# Predictions of a model fitted to DFT for real and hypothetical materials (not first-principles results)

We ran ML-r2SCAN+rVV10 on Co(0001) on Si3N4(10−10) (α-silicon nitride structure) (remark: this method failed a lab check) and found that its ideal work of separation (W_sep) is 2.51 J m⁻².

We ran ML-r2SCAN on TiNi₃ in contact with AlP(001) and found that its interfacial energy σ is 1.00 J m⁻².

When RbY6Ir3O8 in I4/m is calculated with ML-PBEsol, the predicted bandgap is 0.00 eV.

When Rh₃Ti₂Si₂ in C2/m, monoclinic is calculated with ML-r2SCAN, the ΔE_f is -0.89 eV atom⁻¹.

When Zr₂Pd in contact with AlN(0001) is calculated with ML-r2SCAN, the interfacial energy σ is 1.57 J m⁻².

When MoK₂OBr₅ (001) in P-1, triclinic (from the bulk band edges) is calculated with ML-HSE06, the IP is 6.87 eV.

We ran ML-r2SCAN with HSE06's shift on 52HfO2·30SiO2·18TiO2 glass (remark: a learned potential made the glass; this method failed a lab check) and found that its predicted Tauc optical gap is 4.40 eV.

We ran an ML model of a learned potential on amorphous germanium-silicon-antimony-sulfur (22 at.% Ge, 3 at.% Si, 9 at.% Sb and 66 at.% S) and found that its dens. is 2.69 g cm⁻³.

We ran ML-r2SCAN on RhZrAs (100) in Pnma, orthorhombic and found that its vacuum work function is 2.90 eV.

We ran ML-r2SCAN+rVV10 with HSE06 band edges on HfO₂(101) (P4₂/nmc) deposited on GaN(11-20) (P6₃mc) and found that its E_v(HfO₂) - E_v(GaN) is -1.84 eV.

We ran ML-r2SCAN+rVV10 on RhBa₄NI₂ in P2/m, monoclinic and found that its ΔE_f is -1.13 eV atom⁻¹.

When ThNa₂As₂ in P-3m1, trigonal is calculated with ML-r2SCAN, the isotopically pure average lattice thermal conductivity at room temperature (r2SCAN, BTE) is 3.20 W/m·K.

When Bi₂CdMg₂ in P3m1, trigonal is calculated with ML-r2SCAN+rVV10, the K_0 is 41.7 GPa.

When amorphous Y₂₀.₇Si₁₉.₉O₃₆.₂N₂₃.₁ is calculated with ML-r2SCAN (remark: a learned potential made the glass), the E_form is -2.61 eV atom⁻¹.

When amorphous Sn19Nb7Te74 is calculated with ML-r2SCAN+rVV10 (remark: a learned potential made the glass), the modulus of elasticity is 23.0 GPa.

We ran ML-r2SCAN with HSE06 band edges on WN in contact with AlP(110) (remark: this method failed a lab check) and found that its electron barrier height is 0.56 eV.

When amorphous chromium-cobalt-tellurium (84 at.% Cr, 5 at.% Co and 11 at.% Te) is calculated with ML-r2SCAN (remark: a learned potential made the glass), the E_form is 0.39 eV atom⁻¹.

We ran ML-r2SCAN on ordered InSe₀.₅S₀.₅ in P3m1, trigonal and found that its K_0 is 19.1 GPa.

We ran ML-r2SCAN on PdSn₃ in contact with AlGaAs₂(110) and found that its interfacial energy σ is 0.69 J m⁻².

When V on Sc's site in Sc6TeO11 in P321 is calculated with ML-r2SCAN with HSE06 band edges (remark: further charges may be stable), the (0/-1) defect level above the top of the valence band is 2.51 eV.

When the amorphous HfO₂/crystalline FeWC₂ interface is calculated with ML-r2SCAN (remark: a learned potential made the glass; this method failed a lab check), the effective workfunction Φ_eff is 4.53 eV.

We ran ML-r2SCAN with HSE06's shift on amorphous gallium-antimony-tellurium (23 at.% Ga, 43 at.% Sb and 34 at.% Te) (remark: a learned potential made the glass; this method failed a lab check) and found that its predicted Tauc optical gap is 0.44 eV.

When the CuZn(110)/1L-phosphorene junction is calculated with ML-r2SCAN+rVV10 with HSE06 band edges (remark: this method failed a lab check), the electron barrier height is 0.46 eV.

We ran ML-r2SCAN on SrCa2O3 in Pnma and found that its predicted bandgap is 3.93 eV.

When ZnMg₂Ba₆ in Fmmm, orthorhombic is calculated with ML-r2SCAN, the Drude plasma frequency is 2.55 eV.

We ran ML-r2SCAN on HfSrGe₂O₇ in C2, monoclinic and found that its static dielectric constant κ is 12.4.

When Zr₁₁ScN₁₆ in P-1, triclinic is calculated with ML-r2SCAN, the K_0 is 201 GPa.

We ran ML-r2SCAN on Sn₄V₈ON₃ in P-3m1, trigonal and found that its resistivity ρ at 300 K is 48 μΩ-cm.

We ran ML-r2SCAN+rVV10 on monolayer SnSe on NiAl(110) and found that its unrelaxed separation energy per unit area is 1.24 J m⁻².

We ran ML-r2SCAN on Pt₃Mg₂Ba (001) in I4₁/amd, tetragonal and found that its vacuum work function is 2.73 eV.

We ran ML-r2SCAN+rVV10 on amorphous Hf₂₂Si₈.₇Zr₅.₄O₄₇.₃N₁₆.₆ (remark: a learned potential made the glass) and found that its modulus of elasticity is 143 GPa.

When Ni₂MgSi₂ in Cmcm, orthorhombic is calculated with ML-r2SCAN, the Drude plasma frequency is 4.81 eV.